# Neural-network predictions

[ML-r2SCAN] a-Ni45Al22Ti20B13 (remark: a learned potential made the glass): mass density (ρ) = 6.03 g/cm³
[ML-r2SCAN+rVV10] non-crystalline ZnO-PbO (molar ratio 51:49) (remark: a learned potential made the glass): mass density (ρ) = 7.36 g/cm³
[ML-r2SCAN+rVV10] non-crystalline S72Si28 (remark: a learned potential made the glass): mass density (ρ) = 2.05 g/cm³
[ML-r2SCAN+rVV10] non-crystalline Bi2O3-TeO2-Nb2O5 (molar ratio 42.5:42.5:15) (remark: a learned potential made the glass): mass density (ρ) = 6.99 g/cm³
[ML-r2SCAN+rVV10] non-crystalline Ge38Ga29P19In14 (remark: a learned potential made the glass): mass density (ρ) = 5.31 g/cm³
[ML-r2SCAN+rVV10] amorphous S80K20 oxide (remark: a learned potential made the glass): mass density (ρ) = 2.82 g/cm³
[ML-r2SCAN+rVV10] amorphous Y57Ta35Al8 oxide (remark: a learned potential made the glass): mass density (ρ) = 6.39 g/cm³
[ML-r2SCAN] a-Mo64W24Lu12 (remark: a learned potential made the glass): mass density (ρ) = 12.25 g/cm³
[ML-r2SCAN+rVV10] non-crystalline Na2O-B2O3 (molar ratio 66:34) (remark: a learned potential made the glass): mass density (ρ) = 2.60 g/cm³
[ML-r2SCAN+rVV10] amorphous Ge39Ga36Te15S10 (remark: a learned potential made the glass): mass density (ρ) = 5.11 g/cm³
[ML-r2SCAN] a-Mo67B13Si13Co7 (remark: a learned potential made the glass): mass density (ρ) = 8.83 g/cm³
[ML-r2SCAN+rVV10] non-crystalline Se33Ge25Te25Zr17 (remark: a learned potential made the glass): mass density (ρ) = 5.10 g/cm³
[ML-r2SCAN+rVV10] non-crystalline Te52Sb25Se23 (remark: a learned potential made the glass): mass density (ρ) = 5.64 g/cm³
[ML-r2SCAN+rVV10] non-crystalline B2O3-Na2O-SiO2-WO3 (molar ratio 20.1:18.8:36.1:25) (remark: a learned potential made the glass): mass density (ρ) = 3.25 g/cm³
[ML-r2SCAN+rVV10] a-Ga74Al26 (remark: a learned potential made the glass): mass density (ρ) = 5.30 g/cm³
[ML-r2SCAN+rVV10] non-crystalline S39Te29O19Si13 (remark: a learned potential made the glass): mass density (ρ) = 3.61 g/cm³
[ML-r2SCAN+rVV10] amorphous Ta57Ni21Al14Si8 oxide (remark: a learned potential made the glass): mass density (ρ) = 6.52 g/cm³
[ML-r2SCAN+rVV10] non-crystalline Al2O3-Y2O3-HfO2-TiO2 (molar ratio 44.8:15.2:25.6:14.4) (remark: a learned potential made the glass): mass density (ρ) = 4.92 g/cm³
[ML-r2SCAN] non-crystalline Ni58N37Ti5 (remark: a learned potential made the glass): mass density (ρ) = 6.43 g/cm³
[ML-r2SCAN+rVV10] non-crystalline La2O3-Bi2O3 (molar ratio 51:49) (remark: a learned potential made the glass): mass density (ρ) = 7.14 g/cm³
[ML-r2SCAN+rVV10] amorphous Al80La20 oxynitride with 14% N (remark: a learned potential made the glass): mass density (ρ) = 3.98 g/cm³
[ML-r2SCAN+rVV10] non-crystalline TiO2-Al2O3-MgO (molar ratio 67.8:11.1:21.1) (remark: a learned potential made the glass): mass density (ρ) = 3.67 g/cm³
[ML-r2SCAN] a-Ta54Cu27Zn19 (remark: a learned potential made the glass): mass density (ρ) = 13.57 g/cm³
[ML-r2SCAN+rVV10] non-crystalline Te82Se10Ti8 (remark: a learned potential made the glass): mass density (ρ) = 5.47 g/cm³
[ML-r2SCAN] amorphous Fe43P32Zr20B5 (remark: a learned potential made the glass): mass density (ρ) = 6.28 g/cm³
[ML-r2SCAN+rVV10] non-crystalline Al0.84Si0.16O0.74N0.56 (remark: a learned potential made the glass): mass density (ρ) = 3.08 g/cm³
[ML-r2SCAN+rVV10] non-crystalline TiO2-Nb2O5-GeO2-Ta2O5 (molar ratio 66.3:12.4:15.4:5.9) (remark: a learned potential made the glass): mass density (ρ) = 4.54 g/cm³
[ML-r2SCAN] a-Co64B28C8 (remark: a learned potential made the glass): mass density (ρ) = 7.87 g/cm³
[ML-r2SCAN+rVV10] amorphous Na77Al23 oxide (remark: a learned potential made the glass): mass density (ρ) = 2.78 g/cm³
[ML-r2SCAN+rVV10] non-crystalline Si0.5Al0.24Y0.19B0.07O0.72N0.69 (remark: a learned potential made the glass): mass density (ρ) = 3.38 g/cm³
[ML-r2SCAN] a-W44Si35Y21 (remark: a learned potential made the glass): mass density (ρ) = 9.85 g/cm³
[ML-r2SCAN] a-Ga72P28 (remark: a learned potential made the glass): mass density (ρ) = 5.07 g/cm³